| compound | symmetry | system | theory | remark | result |
|---|---|---|---|---|---|
| Cu(001) deposited on SnO2-ended BaSnO₃(001) | - | - | ML-r2SCAN+rVV10 | this method failed a lab check | separation work 1.68 J/m^2 |
| cubic SrAuGe | P2₁3, cubic | (201) slab | ML-r2SCAN+rVV10 | - | WF 3.52 eV |